Values estimated by a neural network for known or invented materials:

| crystal | space group | theory | ε∞ |
|---|---|---|---|
| CsSi | P2_1/c | ML-r²SCAN | 5.82 |